Estimates, from a fitted model

# ML-estimated E_g [electron volts]; ML-estimated formation enthalpy [eV/atom]; ML-estimated atomic volume Ω [Å³]; ML-estimated thermal conductivity [W/(m K)]
Tm4InSbS9 (No. 41): 1.99, -1.68, 22.0, 0.74
CsIn5Zn4Se12: 2.03, -0.79, 27.5, 1.2
InSb1.6As0.4S4Cl: 1.88, -0.52, 24.3, 0.72
Al2SBr2O11: 5.37, -1.30, 13.96, 2.4
Cd0.8Be0.2Te: 1.91, -0.47, 30.9, 1.8
Cs2Cu3Te4C: 1.54, -0.34, 29.7, 0.8
VSnIr: 0.85, -0.41, 18.33, 10
Tb2Ru2O7: 0.62, -2.50, 11.97, 3.9
Ge2Te3: 1.02, -0.12, 30.8, 3.3
Ba0.9Ca0.1Te: 3.09, -1.99, 41.1, 2.4
ZnHf(AsO4)2: 4.78, -2.15, 12.95, 3.5
Cs2Li2SnO4: 4.14, -1.95, 17.30, 1.3
CuGaS1.4Te0.6: 2.00, -0.62, 21.0, 3.2
MgH2I2O: 4.97, -1.21, 22.3, 1.3
Sr2YVO6: 2.81, -3.27, 14.21, 2.9
Sr4GdB3O10: 5.82, -3.25, 13.62, 1.5
Ca2CsNb3Se10: 1.07, -1.22, 27.7, 0.63
Cs2As0.99P0.01H5O6: 5.25, -1.42, 14.71, 0.78
P4Pb9S15: 2.03, -0.45, 24.9, 0.69
Ba3In4Se9: 2.25, -1.34, 30.5, 0.70
BaSe0.22S0.78: 3.54, -2.39, 33.1, 3.4
Ni1.6Fe0.4Te3O8 (No. 15): 3.33, -1.23, 13.95, 1.9
FeAg0.8Cu0.2S2: 0.65, -0.42, 20.2, 3.7
Bi1.92Sb0.08Se3: 0.47, -0.28, 28.2, 0.9
TiTl2Cu2Te4: 0.75, -0.41, 27.6, 0.69
K1.9Rb0.1PdBr4I2: 1.37, -1.02, 33.8, 0.64
LaSe0.07S1.93: 2.33, -2.11, 23.4, 1.4
Ba3FeTe4Br (No. 62): 0.96, -1.55, 35.4, 0.64
CsFe2Ho3O12Si2: 2.61, -3.05, 12.96, 3.1
Al2Te: 1.32, -0.29, 26.1, 23
Cu0.48Ag0.02GePb1.75S4: 1.55, -0.49, 23.6, 0.60
InSe0.96Te0.04: 1.26, -0.59, 28.7, 3.6